Compound & Space group & System & Method & Remark & Result \\
\hline
MgTiN & P4/nmm & (100) surface & ML-r2SCAN & - & work function 3.24 eV \\
CrO6PrTe & P-31c & - & ML-r2SCAN+rVV10 & - & bulk modulus 156 GPa \\
interface of β-In$_{0.25}$Al$_{0.75}$GaO$_{3}$ with β-AlGaO$_{3}$ grown on β-Al$_{1.5}$In$_{0.25}$Ga$_{0.25}$O$_{3}$(001) & - & - & an ML model of a dielectric-dependent hybrid + SOC & this method failed a lab check & hole barrier from the first layer into the second 0.13 eV \\
yttrium(III) telluride (010) & C2/m & - & ML-r2SCAN+rVV10 & - & surface energy 0.61 J/m² \\
MoB2 & P63/mmc & B migration by the vacancy mechanism, path: the easiest & ML-r2SCAN on a learned potential's paths & - & migration barrier 1.07 eV \\
MgCd$_{3}$Se$_{4}$ & I$\bar{4}$2m & - & ML-r2SCAN & - & mean lattice thermal conductivity with one isotope of each element at 300 K by the Boltzmann equation in r2SCAN 5.0 W/(m K) \\
VGa$_{2}$Cu$_{2}$Ag$_{3}$P$_{4}$O$_{18}$ & P2$_{1}$/c & - & ML-r2SCAN & - & hole mass 19.1 m_e \\
TaZn$_{2}$Ga (110) & P4/mmm & - & ML-r2SCAN & - & surface energy 1.87 J/m² \\